ML estimates for real and hypothetical materials

According to ML-r²SCAN+rVV10, R-3m Ca2PI(10-11) on Pm-3m BaSnO3(110) (remark: this method failed a lab check) has a work of separation W_sep of 0.99 J/m². According to ML-r²SCAN+rVV10, D03 LaMg₃(110) on a TaN(101̄0) [P6̄m2] substrate, coincidence cell 3 (remark: this method failed a lab check) has a work of separation W_sep of 2.25 J/m². At the ML-r²SCAN+rVV10 level, cubic TiW(110) [bcc (110)] on a hexagonal MoSe₂(0001) substrate (remark: this method failed a lab check) shows a work of separation W_sep of 1.54 J/m². According to ML-r²SCAN+rVV10, TiO₂(112) [I4₁/amd] on a tetragonal CaMoO₄(001) substrate (remark: this method failed a lab check) has a work of separation W_sep of 1.46 J/m².